Surrogate-model predictions

- I4/mmm Hf₃Te₂(001) on Ibam SiS₂(110): ML-r2SCAN+rVV10 (remark: this method failed a lab check: work of separation) ideal work of separation (W_sep) 0.2 J m⁻²
- Fm-3m PbSe(100) on Fm-3m K2SnCl6(100): ML-r2SCAN+rVV10 ideal work of separation (W_sep) 0.19 J m⁻²
- P6₃/mmc La(0001) on Fm3̄m Mg₂Sn(111): ML-r2SCAN+rVV10 (remark: this method failed a lab check: work of separation) ideal work of separation (W_sep) 1.61 J m⁻²
- Fd3̄m LiZn(111) on Im3̄m K(100): ML-r2SCAN+rVV10 ideal work of separation (W_sep) 0.46 J m⁻²
- CoAl(110)/KMgF₃(110) interface: ML-r2SCAN+rVV10 (remark: this method failed a lab check: a work of adhesion's change between two substrates) separation work 0.55 J m⁻²
- Cmcm TaB(010) on P6₃mc BeO(112̄0): ML-r2SCAN+rVV10 (remark: this method failed a lab check: work of separation) ideal work of separation (W_sep) 2.49 J m⁻²
- I4̄ Ti₃Ge(101) on Pm3̄m YB₆(111): ML-r2SCAN+rVV10 ideal work of separation (W_sep) 3.05 J m⁻²
- I4/m Nb₄N₅(100) on I4₁/amd MoB(001): ML-r2SCAN+rVV10 ideal work of separation (W_sep) 2.72 J m⁻²
- R3̄m GaGeTe(0001) on I4̄2d CuInSe₂(110): ML-r2SCAN+rVV10 ideal work of separation (W_sep) 0.21 J m⁻²
- Pm3̄m TmMg(100) on Pna2₁ ZnSiN₂(100): ML-r2SCAN+rVV10 (remark: this method failed a lab check: work of separation) ideal work of separation (W_sep) 2.97 J m⁻²
- Pm3̄m Pd₃Sn(111) on Fd3̄m YNi₂(111): ML-r2SCAN+rVV10 ideal work of separation (W_sep) 3.22 J m⁻²
- P2₁3 RhSi(110) on P6₃/mmc Pt₂Si₃(101̄0): ML-r2SCAN+rVV10 ideal work of separation (W_sep) 2.55 J m⁻²
- I4/mcm W₂B(211) on P6₃/mmc Be(0001): ML-r2SCAN+rVV10 ideal work of separation (W_sep) 4.28 J m⁻²
- P6/mmm BaAg₅(112̄1) on Pm3̄m TiTc(110): ML-r2SCAN+rVV10 ideal work of separation (W_sep) 2.24 J m⁻²
- Cmcm YSi(010) on I4/mmm Pt₂Si(101): ML-r2SCAN+rVV10 ideal work of separation (W_sep) 2.72 J m⁻²
- R3̄m PtCoO₂(011̄2) on I4̄2d CuInS₂(101): ML-r2SCAN+rVV10 (remark: this method failed a lab check: work of separation) ideal work of separation (W_sep) 1.17 J m⁻²